* film of F-43m BP(100) on Pa-3 MgSe2(100): ML-r²SCAN+rVV10 with HSE06 band edges valence-band edge of BP above that of MgSe2 0.28 eV
* film of R-3 CaPtF6(01-12) on P3_121 BeF2(10-11): ML-r²SCAN+rVV10 with HSE06 band edges valence-band edge of CaPtF6 above that of BeF2 2.70 eV
* film of F-43m AlAs(100) on R-3m Bi2Te2S(0001): ML-r²SCAN+rVV10 with HSE06 band edges valence-band edge of AlAs above that of Bi2Te2S 0.60 eV
* film of F-43m BAs(100) on Pnma Mg2SiO4(100): ML-r²SCAN+rVV10 with HSE06 band edges valence-band edge of BAs above that of Mg2SiO4 4.23 eV
* film of I-42d CuInSe2(101) on Cmc2_1 Si2N2O(100), fit 3: ML-r²SCAN+rVV10 with HSE06 band edges valence-band edge of CuInSe2 above that of Si2N2O 2.10 eV
* Pnma SrGd2O4(001) on Pnma Bi2S3(100): ML-r²SCAN+rVV10 with HSE06 band edges (remark: 4f levels left out) valence-band edge of SrGd2O4 above that of Bi2S3 -0.90 eV
* film of P6_3/mmc CuAlO2(11-20) on I-4 Cu2ZnGeTe4(001): ML-r²SCAN+rVV10 with HSE06 band edges valence-band edge of CuAlO2 above that of Cu2ZnGeTe4 -1.24 eV
* film of P-3m1 BaMg2Sb2(10-11) on Pm-3m Rb3AuO(110): ML-r²SCAN+rVV10 with HSE06 band edges valence-band edge of BaMg2Sb2 above that of Rb3AuO 0.91 eV
* film of C2/c BiO2(100) on P2_1/c SrNb2O6(101): ML-r²SCAN+rVV10 with HSE06 band edges valence-band edge of BiO2 above that of SrNb2O6 0.80 eV
* film of P4_2/nmc ZrO2(101) on Pmc2_1 ScAlN2(010) [wurtzite (10-10)]: ML-r²SCAN+rVV10 with HSE06 band edges valence-band edge of ZrO2 above that of ScAlN2 -2.05 eV
* film of P6_3/mmc MoSe2(0001) on P6_3/mmc Zr2N2S(0001): ML-r²SCAN+rVV10 with HSE06 band edges valence-band edge of MoSe2 above that of Zr2N2S 0.27 eV
* film of Pna2_1 ZnGeN2(010) on Aea2 Si2CN4(100): ML-r²SCAN+rVV10 with HSE06 band edges valence-band edge of ZnGeN2 above that of Si2CN4 0.29 eV
* film of R-3m NaInSe2(10-14) on C2/m As2Te3(001): ML-r²SCAN+rVV10 with HSE06 band edges valence-band edge of NaInSe2 above that of As2Te3 -0.95 eV
* film of I4/mmm Ba2HfS4(001) on Pmc2_1 AlGaN2(100) [wurtzite (11-20)]: ML-r²SCAN+rVV10 with HSE06 band edges valence-band edge of Ba2HfS4 above that of AlGaN2 0.14 eV
* C2/m As2Te3(100) on Cmcm TlI(111): ML-r²SCAN+rVV10 with HSE06 band edges valence-band edge of As2Te3 above that of TlI 0.55 eV
* film of I-42d CuAlTe2(110) on I4/mmm Ca4P2O(110): ML-r²SCAN+rVV10 with HSE06 band edges valence-band edge of CuAlTe2 above that of Ca4P2O -0.23 eV
* film of P4/nmm BiOBr(001) on Pnma BeAl2O4(101): ML-r²SCAN+rVV10 with HSE06 band edges valence-band edge of BiOBr above that of BeAl2O4 -0.17 eV
* film of Cmcm DyCl3(001) on Fd-3m ZnAl2O4(110): ML-r²SCAN+rVV10 with HSE06 band edges (remark: 4f levels left out) valence-band edge of DyCl3 above that of ZnAl2O4 0.26 eV
* Pbam Pb3O4(100) on Fm-3m Ba2MgWO6(110): ML-r²SCAN+rVV10 with HSE06 band edges valence-band edge of Pb3O4 above that of Ba2MgWO6 0.95 eV
* film of P-4m2 Si3Ge(110) [diamond structure (100)] on Ia-3 Dy2O3(110): ML-r²SCAN+rVV10 with HSE06 band edges (remark: 4f levels left out) valence-band edge of Si3Ge above that of Dy2O3 3.82 eV
* film of I4/mcm SrS2(112) on F-43m YP(110): ML-r²SCAN+rVV10 with HSE06 band edges valence-band edge of SrS2 above that of YP 0.13 eV
* film of R-3m SrCN2(01-12) on P-3m1 La2O3(0001): ML-r²SCAN+rVV10 with HSE06 band edges valence-band edge of SrCN2 above that of La2O3 0.58 eV
* film of F-43m CdSe(100) on I4/mmm Ca2ZnN2(001): ML-r²SCAN+rVV10 with HSE06 band edges valence-band edge of CdSe above that of Ca2ZnN2 -1.16 eV
* film of P3_121 GaPO4(10-10) on R-3m Sb2Te3(0001): ML-r²SCAN+rVV10 with HSE06 band edges valence-band edge of GaPO4 above that of Sb2Te3 -5.38 eV
* film of Amm2 KNbO3(100) on F-43m GaP(100), fit 2: ML-r²SCAN+rVV10 with HSE06 band edges valence-band edge of KNbO3 above that of GaP -2.99 eV
* film of P-3m1 MgCl2(0001) on Pnma LaRhO3(100): ML-r²SCAN+rVV10 with HSE06 band edges valence-band edge of MgCl2 above that of LaRhO3 -3.93 eV
* film of P3_121 Se(10-10) on I-4 BPO4(100): ML-r²SCAN+rVV10 with HSE06 band edges valence-band edge of Se above that of BPO4 6.21 eV
* Pnma Li3PO4(101) on R-3m Ba3V2O8(0001): ML-r²SCAN+rVV10 with HSE06 band edges valence-band edge of Li3PO4 above that of Ba3V2O8 -0.34 eV
* film of Ia-3 Gd2O3(110) on I-42d AgAlS2(103): ML-r²SCAN+rVV10 with HSE06 band edges (remark: 4f levels left out) valence-band edge of Gd2O3 above that of AgAlS2 -1.44 eV
* F-43m CuI(110) on P2/c Lu2WO6(001): ML-r²SCAN+rVV10 with HSE06 band edges valence-band edge of CuI above that of Lu2WO6 3.15 eV
* film of R-3m NaTmS2(10-14) on F-43m ZnSe(110): ML-r²SCAN+rVV10 with HSE06 band edges (remark: 4f levels left out) valence-band edge of NaTmS2 above that of ZnSe -0.74 eV
* Fm-3m NaCl(100) on Pm-3m K3AuO(110): ML-r²SCAN+rVV10 with HSE06 band edges valence-band edge of NaCl above that of K3AuO -3.93 eV